Surrogate-model predictions for possibly hypothetical materials (not first-principles results)

ML-HSE06 + SOC gives the In0.125Al0.8125Ga0.0625Sb/In0.6875Al0.3125As0.875Sb0.125 heterojunction, coherently strained to (110)-oriented GaSb (remark: this method failed a lab check) a conduction-band offset (In0.6875Al0.3125As0.875Sb0.125 minus In0.125Al0.8125Ga0.0625Sb) of -1.06 eV.

ML-HSE06 + SOC predicts that Si0.1875Ge0.6875Sn0.125/GaAs on Si0.375Ge0.625(001) (remark: this method failed a lab check) has a conduction-band offset (GaAs minus Si0.1875Ge0.6875Sn0.125) of 0.02 eV.

ML-HSE06 + SOC gives the AlAs0.25P0.75/InP heterojunction, coherently strained to (001)-oriented GaP0.6875Sb0.3125 (remark: this method failed a lab check) a conduction-band offset (InP minus AlAs0.25P0.75) of 0.05 eV.

ML-HSE06 + SOC gives the CdTe/AlAs0.5625Sb0.4375 heterojunction, coherently strained to (001)-oriented InAs (remark: this method failed a lab check) a conduction-band offset (AlAs0.5625Sb0.4375 minus CdTe) of 0.12 eV.

ML-HSE06 + SOC predicts that the In0.6875Ga0.3125As/Al0.5Ga0.5As0.3125Sb0.6875 heterojunction, coherently strained to (001)-oriented InP (remark: this method failed a lab check) has a conduction-band offset (Al0.5Ga0.5As0.3125Sb0.6875 minus In0.6875Ga0.3125As) of 1.12 eV.

ML-HSE06 + SOC gives the Hg0.25Mg0.75Te/Cd0.6875Mg0.3125S0.1875Te0.8125 heterojunction, coherently strained to (001)-oriented CdTe (remark: this method failed a lab check) a conduction-band offset (Cd0.6875Mg0.3125S0.1875Te0.8125 minus Hg0.25Mg0.75Te) of -0.19 eV.

ML-HSE06 + SOC predicts that the Mg0.25Zn0.75O/Al0.125Ga0.875N heterojunction, coherently strained to (0001)-oriented GaN (remark: this method failed a lab check) has a conduction-band offset (Al0.125Ga0.875N minus Mg0.25Zn0.75O) of 0.16 eV.

ML-HSE06 + SOC gives the In0.125Ga0.875N/In0.0625Al0.0625Ga0.875N heterojunction, coherently strained to (0001)-oriented ZnO (remark: this method failed a lab check) a conduction-band offset (In0.0625Al0.0625Ga0.875N minus In0.125Ga0.875N) of 0.23 eV.

ML-HSE06 + SOC gives the In0.75Ga0.25As/In0.1875Ga0.8125As heterojunction, coherently strained to (001)-oriented InP (remark: this method failed a lab check) a conduction-band offset (In0.1875Ga0.8125As minus In0.75Ga0.25As) of 0.21 eV.

ML-HSE06 + SOC gives the AlAs0.875P0.125/Si0.875Sn0.125 heterojunction, coherently strained to (110)-oriented GaAs (remark: this method failed a lab check) a conduction-band offset (Si0.875Sn0.125 minus AlAs0.875P0.125) of -0.28 eV.

ML-HSE06 + SOC gives the In0.875Ga0.125P/In0.9375Ga0.0625As0.8125P0.1875 heterojunction, coherently strained to (001)-oriented In0.25Al0.75As (remark: this method failed a lab check) a conduction-band offset (In0.9375Ga0.0625As0.8125P0.1875 minus In0.875Ga0.125P) of -0.41 eV.

ML-HSE06 + SOC gives the InAs0.4375P0.5625/AlAs0.4375Sb0.5625 heterojunction, coherently strained to (001)-oriented GaSb (remark: this method failed a lab check) a conduction-band offset (AlAs0.4375Sb0.5625 minus InAs0.4375P0.5625) of 0.85 eV.

ML-HSE06 + SOC gives the Al0.25Ga0.75P/Al0.9375Ga0.0625P heterojunction, coherently strained to (110)-oriented Ge (remark: this method failed a lab check) a conduction-band offset (Al0.9375Ga0.0625P minus Al0.25Ga0.75P) of -0.26 eV.

ML-HSE06 + SOC predicts that the Zn0.1875Cd0.8125Se/In0.0625Al0.75Ga0.1875As heterojunction, coherently strained to (001)-oriented GaSb (remark: this method failed a lab check) has a conduction-band offset (In0.0625Al0.75Ga0.1875As minus Zn0.1875Cd0.8125Se) of 0.61 eV.

ML-HSE06 + SOC predicts that In0.3125Ga0.6875P/GaAs0.75Sb0.25 on InP(110) (remark: this method failed a lab check) has a conduction-band offset (GaAs0.75Sb0.25 minus In0.3125Ga0.6875P) of -0.11 eV.

ML-HSE06 + SOC predicts that Si0.6875Ge0.21875Sn0.09375/MgS on Si(001) (remark: this method failed a lab check) has a conduction-band offset (MgS minus Si0.6875Ge0.21875Sn0.09375) of 0.54 eV.